Surrogate-model predictions

1. germanium, Te at a Ge site beside an Ag_Ge substitution: estimated HSE06 neutral binding energy 2.38 eV
2. monoclinic HfO2, complex of a Be atom occupying a Hf site and F replacing an O atom: estimated HSE06 complex binding energy for total charge +2 0.37 eV
3. HfZrO4 [Pc], nearest-neighbour pair of B occupying one Zr site and substitutional Be on the Zr site, an ordered alloy: surrogate HSE06 binding energy (positive if they attract) (Fermi level at the host's own trapped hole's level) 1.21 eV
4. diamond cubic Si [Fd-3m], Be occupying one Si site next to interstitial Fe: ML-estimated HSE06 binding energy (positive if they attract) (Be_Si(-2) + Fe_i(+1) → Be_Si–Fe_i(-1)) 1.2 eV
5. β-Si3N4, P on Si's site next to Ta on Si's site: ML-estimated HSE06 binding energy of the pair in charge state 0 1.77 eV
6. zinc-blende GaAs, single Mo atom replacing Ga with P on the As sublattice as its nearest neighbour: ML-estimated HSE06 binding energy, neutral complex from neutral partners 0.22 eV
7. cubic CeO2, nearest-neighbor pair of a vacant oxygen site and an iron atom occupying a cerium site: estimated HSE06 binding energy (positive if they attract) (between neutral defects) 2.85 eV
8. bixbyite In2O3, Be on In's site next to Ti on In's site: estimated HSE06 binding energy (positive if they attract) (Be_In(-1) + Ti_In(+1) → Be_In–Ti_In(0)) 0.48 eV